Task: estimate the ML-r2SCAN result for HfRh in contact with Si(001), with segregated Ir.
Answer: interface energy per unit area -0.03 J m-2